Formula  Symmetry  System  Functional  Remark  Result
tetragonal InGaAs2(100) [zincblende (110)]/cubic AlP(110)  -  -  ML-r2SCAN+rVV10  this method failed a lab check  work per unit area to separate the interface into two free surfaces 1.47 J m⁻²
a-Si0.14As0.11Te0.75  -  -  ML-r2SCAN+D3  a learned potential made the glass  formation energy E_f 0.08 eV per atom
Ta3Ti  R-3m  -  ML-DFT (r2SCAN)  -  compression modulus 172 GPa
orthorhombic Li2PdO2(001)/tetragonal MgSiAs2(100)  -  -  ML-r2SCAN+rVV10 with HSE06 band edges  -  valence band offset (film relative to the substrate) -1.38 eV
Ni4Nb2O9  P-3c1, no. 165  neutral missing O atom (VO), O-rich chemical potentials  ML-DFT (r2SCAN)  -  formation enthalpy 4.87 eV
NaMgN  P63/mmc  -  ML-DFT (r2SCAN)  -  compression modulus 72 GPa
SrZnGe  P4/nmm, no. 129  -  ML-DFT (r2SCAN)  -  estimated bandgap energy 0.00 eV
Cs3InPt16W9  P2/m  -  ML-DFT (r2SCAN)  -  estimated bandgap energy 0.00 eV
BaMgBiF  P4/nmm, no. 129  substitutional C impurity at the Bi site (CBi)  ML-r2SCAN+rVV10 with HSE06 band edges  further charges may be stable  trap level Et − Ev (0/−) 0.71 eV
amorphous Si94In6 oxide  -  -  ML-r2SCAN+rVV10  a learned potential made the glass  ΔEf -2.89 eV per atom
Mn2ScO4  C2/c, no. 15  -  ML-r2SCAN+U and HSE06  -  static dielectric constant 14.2
Ga7BN8  Cm, no. 8  substitutional Pb impurity at the Ga site (PbGa)  an ML model of the study of a defect (r2SCAN, against HSE06's band edges)  further charges may be stable  formation energy of the defect with the Fermi level at mid-gap, under growth conditions that favour it 3.46 eV
Na29Ca2TmF36  P-1, no. 2  -  ML-DFT (r2SCAN)  4f levels left out  estimated bandgap energy 6.92 eV
Al3MoO6  R-3, no. 148  -  ML-DFT (r2SCAN)  -  estimated bandgap energy 2.27 eV
Zr6Bi2P  P-62m, no. 189  -  ML-DFT (r2SCAN)  -  G 50 GPa
a-Ta0.05Te0.1Se0.85  -  -  ML-r2SCAN+D3  a learned potential made the glass  estimated band gap excluding tail states 1.37 eV
ReOCl4  P2_1/c, no. 14  -  ML-hybrid DFT (HSE06)  -  estimated bandgap energy 2.26 eV
YIn26B7N34  P-43m, no. 215  -  ML-HSE06 with spin-orbit coupling where it matters, over all directions  -  electron effective mass 0.181 m0
Mg8Rh2In(11-1) slab  C2/m, no. 12  -  ML-DFT (r2SCAN)  -  vacuum work function 3.48 eV
LaFe3  P-6m2, no. 187  -  ML-DFT (r2SCAN)  -  unscreened plasma frequency 3.10 eV
V2Co5Ni11Rh  P-1  -  ML-DFT (r2SCAN)  -  G 100 GPa
RhTiRuO6  P-31c  -  ML-DFT (r2SCAN)  -  compression modulus 224 GPa
double-layer TiTeS  -  -  ML-r2SCAN+rVV10  this method failed a lab check  energy per unit area required to separate the layers 0.319 J m⁻²
Ru  Im-3m, no. 229  dilute Si solute  ML-DFT (r2SCAN)  -  E_sol relative to the pure solute element -0.87 eV